Ga₂SeS (space group #187) by ML-r2SCAN+rVV10 -> effective mass of a hole (m*h) 0.41 m_e
Ba₃TiO₅ (space group #130), potassium-for-barium substitution by an ML model of the study of a defect (r2SCAN, against HSE06's band edges, with one trapped carrier's self-interaction removed) (remark: further charges may be stable) -> E_form (mid-gap Fermi level, growth conditions favoring the defect) -0.80 eV
InLuS₃ (space group #36), indium-on-lutetium antisite, growth conditions most conducive to defect formation by ML-r2SCAN+rVV10 with HSE06 band edges (remark: further charges may be stable) -> formation energy ΔEf with the Fermi level at the center of the bandgap 0.18 eV
CrSbO4F3 (space group P21/c) by ML-r2SCAN -> heat of formation -1.95 eV atom⁻¹
cesium dimolybdate (Cs₂Mo₂O₇) (space group #5) by ML-r2SCANh (remark: without LO-TO splitting) -> highest Γ-point phonon frequency 965 cm^-1
ScPtSb (space group #216), titanium-for-antimony substitution by ML-HSE06 (remark: further charges may be stable) -> (+/0) defect level above the top of the valence band 0.01 eV
Rb₂NbSe₂S (space group #12), (20-1) facet by ML-r2SCAN+rVV10 -> ionization potential 3.47 eV
strontium manganite (SrMnO₃) (space group #194), (0001) facet, from the bulk band edges by ML-HSE06 -> ionization potential 5.89 eV
Ti solute in Rh at 700 K by ML-r2SCAN -> free energy of grain boundary segregation -0.16 eV
1L molybdenum ditelluride supported on platinum(111) by ML-r2SCAN+rVV10 with HSE06 band edges (remark: this method failed a lab check) -> n-type Schottky barrier height 0.85 eV
YCrTiO6 (space group Cc) by ML-r2SCAN+U and HSE06 -> ε(0) 33.1
Hf₃Zn₃P (space group #227) by ML-r2SCAN+rVV10 -> bulk modulus B 138 GPa
nickel(111) on a diamond-type carbon(111) substrate by ML-r2SCAN+rVV10 with HSE06 band edges -> n-type Schottky barrier height 3.97 eV
amorphous S93B7 oxynitride with 25% N by ML-r2SCAN+rVV10 (remark: a learned potential made the glass) -> modulus of elasticity 48.1 GPa
Mg₂IrO₆ (space group #136) by ML-r2SCAN -> shear modulus μ 72 GPa
CaFeB₄ (space group #55), Fe_Ca + Ca_Fe antisite pair, charge: 0 by ML-r2SCAN -> formation energy of a pair of neighbouring anti-site defects 4.89 eV
amorphous Al₂₆Ge₃₅Se₂₄S₁₅ by ML-r2SCAN+rVV10 (remark: a learned potential made the glass) -> modulus of elasticity 61 GPa
C₁₄H₁₃N₅O₅ (space group #2) by ML-r2SCAN and r2SCAN+rVV10 -> high-frequency dielectric constant 3.21
NbIBr3 (space group Immm) by ML-r2SCAN+rVV10 -> effective mass of electrons 2.25 m_e
Th₃BeB₄O₁₃ (space group #25), T/K = 300 by ML-r2SCAN -> isotopically pure lattice thermal conductivity 5.6 W/mK
MgZnPdF₆ (space group #71) by ML-HSEsol -> heat of formation -2.53 eV atom⁻¹
Fe11Co2Pd3 (space group Pm-3m), (310) surface by ML-r2SCAN -> r2SCAN-calculated adsorption energy E_ads for NH₃ -0.89 eV
Tl₂H₄C₆SO (space group #2) by ML-HSE06 -> high-frequency dielectric constant 4.17
Ta2Pt3Se8 (space group Pbam), Ti on Ta's site by ML-HSE06 (remark: further charges may be stable) -> (+/0) defect level above the top of the valence band 0.11 eV
I4/mmm TiAl3(001) on F-43m BeS(110) by ML-r2SCAN+rVV10 (remark: this method failed a lab check) -> separation work 1.19 J/m2
Mg3Ti20Hg2Te10 (space group Pmm2), (010) surface by ML-r2SCAN -> work function Φ 3.84 eV
HfTa2B4 (space group Immm), (015) surface by ML-r2SCAN -> surface energy per unit area 3.41 J/m2
Sr₈AuBi₅ (space group #82), (121) facet by ML-r2SCAN -> surface energy per unit area 0.54 J/m2
Mg8Zn2In (space group Immm) by ML-r2SCAN -> bulk resistivity at room temperature 11.0 μΩ-cm
CoIn₈Sn₇F₄₀ (space group #5) by ML-r2SCAN -> predicted electronic band gap 1.40 eV
Ti₂NbSnAs (space group #63) by ML-r2SCAN -> bulk resistivity at room temperature 63 μΩ-cm
ZnCdSe₂ (space group #115), (112) facet by ML-r2SCAN -> ionization potential 5.94 eV